Properties predicted by machine learning for real and hypothetical materials (not calculations):

Calculations on the Cd–Zn antisite pair in cubic ordered Cd0.25Zn0.75Te (space group P-43m, #215) (charge: 0) with ML-r2SCAN meta-GGA yield a close anti-site pair energy of -0.07 eV.
Calculations on Zn and Sn on each other's sites in Zn3Sn3Sb2P4 (space group R3m) (charge: 0) with ML-r2SCAN+rVV10 yield a close anti-site pair energy of 0.26 eV.
Calculations on Pd and Ca on each other's sites in La2CaPdO6 (space group P21/c) (charge: 0) with ML-r2SCAN meta-GGA yield a close anti-site pair energy of 2.05 eV.
Calculations on the Ge–Tc antisite pair in tetragonal CaTc2Ge2 (space group I4/mmm, #139) (charge: 0) with ML-r2SCAN meta-GGA yield a close anti-site pair energy of 2.56 eV.
With ML-r2SCAN+U, we obtain for the Fe–P antisite pair in monoclinic Li5Fe3(PO4)4 (space group P21/c, #14) (charge: 0) a close anti-site pair energy of 2.36 eV.
With ML-r2SCAN meta-GGA, we obtain for the Ag–Rh antisite pair in orthorhombic Sr3Ag2Rh9 (space group Immm, #71) (charge: 0) a close anti-site pair energy of -0.10 eV.
Calculations on the W–Cd antisite pair in rhombohedral Mg2CdWO6 (space group R3, #146) (charge: 0) with ML-r2SCAN meta-GGA yield a close anti-site pair energy of 2.61 eV.
Calculations on Sc and Mo on each other's sites in Sc3MoIr4 (space group Pmmm) (charge: 0) with ML-r2SCAN meta-GGA yield a close anti-site pair energy of -0.11 eV.
With ML-r2SCAN meta-GGA, we obtain for the Ag–V antisite pair in hexagonal AgV3S6 (space group P6322, #182) (charge: 0) a close anti-site pair energy of 1.90 eV.
Calculations on Cu and Mg on each other's sites in Zr2Cu2Mg (space group P42/mnm) (charge: 0) with ML-r2SCAN meta-GGA yield a close anti-site pair energy of 1.20 eV.
With ML-r2SCAN meta-GGA, we obtain for the Te–Sc antisite pair in trigonal ScTe3C2S2 (space group P3m1, #156) (charge: 0) a close anti-site pair energy of 2.28 eV.
Calculations on the S–Zr antisite pair in cubic ZrS (space group Fm-3m, #225) (charge: 0) with ML-r2SCAN meta-GGA yield a close anti-site pair energy of 5.73 eV.
Calculations on the Na–Se antisite pair in rhombohedral NaHoSe2 (space group R-3m, #166) (charge: 0) with ML-r2SCAN+rVV10 yield a close anti-site pair energy of 5.81 eV.
With ML-r2SCAN+rVV10, we obtain for the Pd–Sb antisite pair in hexagonal BaPdSb (space group P-6m2, #187) (charge: 0) a close anti-site pair energy of 1.35 eV.
With ML-r2SCAN meta-GGA, we obtain for Ca and Sr on each other's sites in Sr3Ca3Sc2Nb2Si13 (space group Cmcm) (charge: 0) a close anti-site pair energy of 0.02 eV.
With ML-r2SCAN meta-GGA, we obtain for Ag and Al on each other's sites in Ag5Al3 (space group Fmm2) (charge: 0) a close anti-site pair energy of 0.01 eV.
Calculations on the Sr–Ni antisite pair in orthorhombic SrNiO3 (space group Pnma, #62) (charge: 0) with ML-r2SCAN meta-GGA yield a close anti-site pair energy of 5.47 eV.
Calculations on Ga and Sn on each other's sites in Sr5Ga5Sn (space group P-6m2) (charge: 0) with ML-r2SCAN meta-GGA yield a close anti-site pair energy of 1.03 eV.
Calculations on the Te–Cr antisite pair in monoclinic CrTi2Te4 (space group C2/m, #12) (charge: 0) with ML-r2SCAN meta-GGA yield a close anti-site pair energy of 4.10 eV.
With ML-r2SCAN meta-GGA, we obtain for As and Te on each other's sites in PbAsTe (space group Immm) (charge: 0) a close anti-site pair energy of 0.23 eV.
With ML-r2SCAN+U, we obtain for the Cu–Zn antisite pair in triclinic ZnCuSn2Se6 (space group P1, #1) (charge: 0) a close anti-site pair energy of -0.03 eV.
Calculations on Ag and Zn on each other's sites in Ag2ZnSnS4 (space group P1) (charge: 0) with ML-r2SCAN meta-GGA yield a close anti-site pair energy of 0.30 eV.
With ML-r2SCAN+U, we obtain for the Ra–U antisite pair in cubic RaUO3 (space group Pm-3m, #221) (charge: 0) a close anti-site pair energy of 4.67 eV.
With ML-r2SCAN+rVV10, we obtain for the Pd–Po antisite pair in orthorhombic Cs2PdPo2 (space group Immm, #71) (charge: 0) a close anti-site pair energy of 2.06 eV.